| crystal | space group | case | functional | result |
|---|---|---|---|---|
| LiCa2Bi2Cl5 | P1 | T/K = 300 | ML-r2SCAN | isotopically pure lattice thermal conductivity 0.78 W/(m K) |
| NiW2O6 | Pbcn | T/K = 300 | ML-r2SCAN+U | isotopically pure lattice thermal conductivity 7.6 W/(m K) |
| Cs2LiBiF6 | Cmm2 | temperature: 300 | ML-r2SCAN | mean lattice thermal conductivity with one isotope of each element at 300 K by the Boltzmann equation in r2SCAN 0.63 W/(m K) |
| SnAg2GeS4 | P-42m | - | ML-r2SCAN | mean lattice thermal conductivity with one isotope of each element at 300 K by the Boltzmann equation in r2SCAN 0.60 W/(m K) |
| potassium plumbate (K2PbO3) | Pnma | - | ML-r2SCAN | mean lattice thermal conductivity with one isotope of each element at 300 K by the Boltzmann equation in r2SCAN 1.49 W/(m K) |
| Hf15AsO32 | P1 | T/K = 300 | ML-r2SCAN | isotopically pure lattice thermal conductivity 5.4 W/(m K) |
| CdInGaSnP4 | I-4 | temperature: 300 | ML-r2SCAN+rVV10 | mean lattice thermal conductivity with one isotope of each element at 300 K by the Boltzmann equation in r2SCAN 25.3 W/(m K) |
| CaMg6VO8 | P4/mmm | T/K = 300 | ML-r2SCAN+U | isotopically pure lattice thermal conductivity 18.5 W/(m K) |
| Cu2PbO3 | Cmc2_1 | - | ML-r2SCAN | mean lattice thermal conductivity with one isotope of each element at 300 K by the Boltzmann equation in r2SCAN 2.91 W/(m K) |
| Ca3ScZn9AgO14 | Pm-3m | temperature: 300 | ML-r2SCAN | mean lattice thermal conductivity with one isotope of each element at 300 K by the Boltzmann equation in r2SCAN 3.9 W/(m K) |
| Y2IrAlH12 | I-42d | temperature: 300 | ML-r2SCAN | mean lattice thermal conductivity with one isotope of each element at 300 K by the Boltzmann equation in r2SCAN 4.7 W/(m K) |
| NdCrS3 | Pnma | - | ML-r2SCAN | mean lattice thermal conductivity with one isotope of each element at 300 K by the Boltzmann equation in r2SCAN 5.0 W/(m K) |